Estimated by a model fitted to DFT

Se at a N site paired with Zn replacing an Al atom in wurtzite AlN (P63mc) was studied in ML-estimated HSE06, where its binding energy evaluated at mid-gap equals 1.06 eV.
P on the C sublattice as a nearest neighbour of the F interstitial in C (Fd-3m) was studied in ML-HSE06, where its equilibrium binding energy at mid-gap equals 0.97 eV.